# A fitted model's guesses (not first-principles results)

We ran ML-HSE06 on orthorhombic La2MnO4 (Cmce, orthorhombic) and found that its reflectance below the gap is 0.128.
We ran ML-r2SCAN and r2SCAN+rVV10 on orthorhombic Fr2RbGaP2 (Ibam, orthorhombic) and found that its reflectance below the gap is 0.192.
When CrZrNbO6 (P42nm) is calculated with ML-HSE06, the reflectance below the gap is 0.148.
We ran ML-HSE06 on monoclinic Na3BiAl2O6 (C2/m, monoclinic) and found that its reflectance below the gap is 0.096.
When Ca2NiPdRuO11 (P-31c) is calculated with ML-HSE06, the reflectance below the gap is 0.194.
We ran ML-r2SCAN and r2SCAN+rVV10 on orthorhombic Fr6Na3Sr6Ga3As14 (Pna21, orthorhombic) and found that its reflectance below the gap is 0.223.
We ran ML-HSE06 on Ca10Ti3Nb8Cd2O38 (P-3m1) and found that its reflectance below the gap is 0.131.
When tetragonal CrMnNbO6 (P42nm, tetragonal) is calculated with ML-HSE06, the reflectance below the gap is 0.191.
We ran ML-HSE06 on orthorhombic BaCdTe2 (Pnma, orthorhombic) and found that its reflectance below the gap is 0.208.
We ran ML-HSE06 on triclinic Ti2Zn6GaSbO12 (P-1, triclinic) and found that its reflectance below the gap is 0.140.
We ran ML-HSE06 on tetragonal SrBr2 (P42/mnm, tetragonal) and found that its reflectance below the gap is 0.0623.
We ran ML-r2SCAN on monoclinic CaGaF5 (C2/c, monoclinic) and found that its reflectance below the gap is 0.0298.
We ran ML-PBEsol+U on orthorhombic MgBeF4 (Cmcm, orthorhombic) and found that its reflectance below the gap is 0.0266.
When monoclinic Sr2FeV2O8(OH) (P21/m, monoclinic) is calculated with ML-HSE06, the reflectance below the gap is 0.101.
When orthorhombic Mg3ScTl2ZnInTe8 (Fdd2, orthorhombic) is calculated with ML-r2SCAN and r2SCAN+rVV10, the reflectance below the gap is 0.226.
We ran ML-HSE06 on trigonal FrMnAtO6 (P312, trigonal) and found that its reflectance below the gap is 0.109.
We ran ML-HSE06 on orthorhombic LaOSe (Cmce, orthorhombic) and found that its reflectance below the gap is 0.178.
We ran ML-HSE06 on trigonal SrFeRuSi6 (P312, trigonal) and found that its reflectance below the gap is 0.393.
When trigonal ZnPtSeO6 (P3m1, trigonal) is calculated with ML-HSE06, the reflectance below the gap is 0.148.
When barite (BaSO4) is calculated with ML-r2SCAN, the reflectance below the gap is 0.0592.
We ran ML-r2SCAN and r2SCAN+rVV10 on triclinic C20H38N2O8 (P-1, triclinic) and found that its reflectance below the gap is 0.0471.
We ran ML-HSE06 on orthorhombic CaB2S4 (Fddd, orthorhombic) and found that its reflectance below the gap is 0.143.
We ran ML-HSE06 on monoclinic NdYSc2O6 (Pm, monoclinic) and found that its reflectance below the gap is 0.118.
We ran ML-HSE06 on rhombohedral NaUCl6 (R3, rhombohedral) and found that its reflectance below the gap is 0.069.